Neural-network predictions for real and hypothetical materials (not first-principles results):

Hf3PtCo3Ge2 (space group P-62m) by ML-r²SCAN -> average speed of sound 2.96 km s⁻¹